{"compound": "rhombohedral NaO₈Zr₃", "space_group": "R3m, #160", "system": "T = 300 K", "method": "ML-r2SCAN+U", "κL [W m⁻¹ K⁻¹]": 2.7}
{"compound": "monoclinic PdSc₃Zr₄", "space_group": "Pm, #6", "method": "ML-DFT-r2SCAN", "vl [km/s]": 4.9}
{"compound": "orthorhombic Hf₆In₁₀Mg₃Ti₂Y₉", "space_group": "Pnma, #62", "method": "ML-DFT-r2SCAN", "vib. free energy (298 K) [meV atom⁻¹]": -43}
{"compound": "Hg2Ge2Sb3P", "space_group": "C2", "method": "ML-r2SCAN+rVV10", "constant-volume specific heat capacity at 298 K [J g⁻¹ K⁻¹]": 0.20}
{"compound": "PdBi3", "space_group": "P2/c", "method": "ML-DFT-r2SCAN", "absorption cross section per unit volume of a small sphere in water from 700 to 1350 nm [μm²/μm³]": 3.5}
{"compound": "tetragonal Fe₄Y", "space_group": "I4/m, #87", "method": "ML-DFT-PBEsol", "magnetic moment per atom [μ_B/atom]": 1.54}
{"compound": "orthorhombic BrHOPb", "space_group": "Pnma, #62", "method": "ML-DFT-HSE06", "electronic zero-frequency reflectivity R(0)": 0.13}
{"compound": "Cr(100) [Im3̄m] on a FeSe₂(001) [Pnnm] substrate", "method": "ML-r2SCAN+rVV10", "shortest distance across the interface [Å]": 2.4}
{"compound": "Y3AsS2", "space_group": "Immm", "method": "ML-r2SCAN+rVV10", "reflectivity for light of wavelength 633 nm [%]": 38}
{"compound": "trigonal Al₆Pd₂Rh", "space_group": "P3̄m1, #164", "method": "ML-DFT-r2SCAN", "interband contribution to ε2 at 1.25 eV": 11}
{"compound": "triclinic Ge₃In₄O₁₂", "space_group": "P1, #1", "method": "ML-DFT-r2SCAN", "highest piezoelectric d constant for shear deformation [pC/N]": 13}
{"compound": "tetragonal BiO₈TaTh₂", "space_group": "I4̄2m, #121", "method": "ML-r2SCAN + SOC", "conduction-band spin-splitting coefficient α [eV Å]": 0.569}
{"compound": "C4H4O4N2", "space_group": "P21/c", "method": "ML-r2SCAN + SOC", "conduction-band spin-splitting coefficient α [eV Å]": 0.000}
{"compound": "tetragonal Fe₂Ge₂La(0 0 1) surface", "space_group": "I4/mmm, #139", "method": "ML-DFT-r2SCAN", "azimuthally averaged tensile surface stress [N/m]": 1.1}
{"compound": "tetragonal Li₂N₂₁NbTi₁₅Y₃", "space_group": "P4/mmm, #123", "method": "ML-DFT-r2SCAN", "formation energy with SOC [eV/atom]": -1.8}
{"compound": "monoclinic Cu₃Pd₄Sc₂", "space_group": "C2/m, #12", "method": "ML-DFT-r2SCAN", "interband contribution to ε2 at 3 eV": 14}